crystal; theory; remark; static dielectric constant
amorphous Si89B7Sr4 oxide; ML-r²SCAN; a learned potential made the glass; 4.23
amorphous Ni92Ge8 oxide; ML-r²SCAN; a learned potential made the glass; 12.0
melt-quenched amorphous IGZO (In:Zn:Ga = 49:33:18); ML-r²SCAN; a learned potential made the glass; 14.5
amorphous Sb9Ge12Si79; ML-r²SCAN; a learned potential made the glass; 16.2
melt-quenched amorphous Sr-Ti-O (cation ratio Sr:Ti = 93:7); ML-r²SCAN; a learned potential made the glass; 13.9
melt-quenched amorphous IGTO (Sn:Ga:In = 42:36:22); ML-r²SCAN; a learned potential made the glass; 14.1
melt-quenched amorphous Se-Sb-La (20 at.% Sb and 12 at.% La, balance Se); ML-r²SCAN; a learned potential made the glass; 23.9
melt-quenched amorphous Si-Y-Al-O (cation ratio Si:Y:Al = 61:22:17); ML-r²SCAN; a learned potential made the glass; 7.14
melt-quenched amorphous Se-Sn-Ga (23 at.% Sn and 12 at.% Ga, balance Se); ML-r²SCAN; a learned potential made the glass; 17.3
melt-quenched amorphous Hf-Ti-Zr-Al-O (cation ratio Hf:Ti:Zr:Al = 43:32:15:10); ML-r²SCAN; a learned potential made the glass; 21.3
melt-quenched amorphous (B0.53Al0.47)2O3; ML-r²SCAN; a learned potential made the glass; 5.66
melt-quenched amorphous (Ba0.59Mg0.41)O; ML-r²SCAN; a learned potential made the glass; 15.8
amorphous Sn79In16Si5 oxide; ML-r²SCAN; a learned potential made the glass; 14.4
melt-quenched amorphous Ta-Al-O (cation ratio Ta:Al = 90:10); ML-r²SCAN; a learned potential made the glass; 17.0
amorphous Al83Mg17 oxide; ML-r²SCAN; a learned potential made the glass; 8.6
melt-quenched amorphous Ta-Pb-O (cation ratio Ta:Pb = 89:11); ML-r²SCAN; a learned potential made the glass; 19.8
melt-quenched amorphous Si-Ba-Mg-O (cation ratio Si:Ba:Mg = 72:17:11); ML-r²SCAN; a learned potential made the glass; 6.58
amorphous Sn74B17In9 oxide; ML-r²SCAN; a learned potential made the glass; 13.5
melt-quenched amorphous P-Y-O (cation ratio P:Y = 89:11); ML-r²SCAN; a learned potential made the glass; 5.59
melt-quenched amorphous Ti-La-Ta-Nb-O (cation ratio Ti:La:Ta:Nb = 49:27:16:8); ML-r²SCAN; a learned potential made the glass; 25.7
melt-quenched amorphous S-Ga-Ge-Se (23 at.% Ga, 18 at.% Ge and 17 at.% Se, balance S); ML-r²SCAN; a learned potential made the glass; 11.0
melt-quenched amorphous Se-Ge-Te (28 at.% Ge and 25 at.% Te, balance Se); ML-r²SCAN; a learned potential made the glass; 12.2
melt-quenched amorphous Si-Al-Ca-O (cation ratio Si:Al:Ca = 80:11:9); ML-r²SCAN; a learned potential made the glass; 4.86
amorphous Si57Al43 oxynitride with 9% N; ML-r²SCAN; a learned potential made the glass; 5.87
melt-quenched amorphous Si0.455C0.545:H (23 at.% H, 2.264 g/cc); ML-r²SCAN; a learned potential made the glass; 8.2
melt-quenched amorphous Al-Te-O (cation ratio Al:Te = 74:26); ML-r²SCAN; a learned potential made the glass; 10.8
melt-quenched amorphous Zr-La-O (cation ratio Zr:La = 72:28); ML-r²SCAN; a learned potential made the glass; 24.4
amorphous Si17Ge21Sb8Te54; ML-r²SCAN; a learned potential made the glass; 20.5
melt-quenched amorphous Si29.3Bi10.8O29.9N29.9; ML-r²SCAN; a learned potential made the glass; 10.9
melt-quenched amorphous Y33.3La8.9O46.8N11; ML-r²SCAN; a learned potential made the glass; 21.4
melt-quenched amorphous La-Zn-Nb-O (cation ratio La:Zn:Nb = 52:25:23); ML-r²SCAN; a learned potential made the glass; 23.2
melt-quenched amorphous Zn-Ga-In-Si-O (cation ratio Zn:Ga:In:Si = 65:21:8:6); ML-r²SCAN; a learned potential made the glass; 12.0